1. H-doped Ta at 850 K: ML-r²SCAN ΔG_seg at grain boundaries -0.59 eV
2. Tl-doped Pt at 650 K: ML-r²SCAN ΔG_seg at grain boundaries -0.44 eV
3. B-doped Al at 550 K: ML-r²SCAN ΔG_seg at grain boundaries -0.82 eV
4. Zn in hcp Co at 500 K: ML-r²SCAN ΔG_seg at grain boundaries -0.13 eV
5. Ti-doped Ta at 600 K: ML-r²SCAN ΔG_seg at grain boundaries -0.41 eV
6. Hg-doped Al at 550 K: ML-r²SCAN ΔG_seg at grain boundaries -0.44 eV
7. In-doped Au at 700 K: ML-r²SCAN ΔG_seg at grain boundaries -0.24 eV
8. Sn-doped W at 800 K: ML-r²SCAN ΔG_seg at grain boundaries -1.52 eV